Surrogate-model predictions for real and hypothetical materials (not first-principles results):

Within ML-DFT (r2SCAN), Zr2VAl3 in No. 194 is found to have an electrical resistivity at 300 K of 63 μΩ cm.
Mo2GeAu3 in Pmmn was studied in ML-DFT (r2SCAN), where its electrical resistivity at 300 K equals 35 μΩ cm.
Sr5ScMn5Al6 in No. 199 was studied in ML-DFT (r2SCAN), where its electrical resistivity at 300 K equals 106 μΩ cm.
Within ML-DFT (r2SCAN), TaMo2C2 in Cmcm is found to have an electrical resistivity at 300 K of 34 μΩ cm.